The point defect Vac_Ta in cubic cadmium scandium tantalum oxide (Cd2ScTaO6) (Fm-3m, no. 225) (optimal growth conditions for forming the defect) was studied in ML-r2SCAN with HSE06 band edges (remark: further charges may be stable), where its defect formation energy with E_F halfway between the VBM and CBM equals 5.43 eV.
The point defect Mg_Y in CaFe2O4-type strontium yttrium oxide (optimal growth conditions for forming the defect) was studied in ML-r2SCAN with HSE06 band edges (remark: further charges may be stable), where its defect formation energy with E_F halfway between the VBM and CBM equals 0.23 eV.
Within ML-r2SCAN with HSE06 band edges, C on O's site in Li3SbO4 (P2/c) (in the growth that favours it most) (remark: further charges may be stable) is found to have a defect formation energy with E_F halfway between the VBM and CBM of 5.14 eV.
Within ML-r2SCAN with HSE06 band edges, the point defect Rh_B in rhombohedral CrB6O12 (R-3, no. 148) (optimal growth conditions for forming the defect) (remark: further charges may be stable) is found to have a defect formation energy with E_F halfway between the VBM and CBM of 2.00 eV.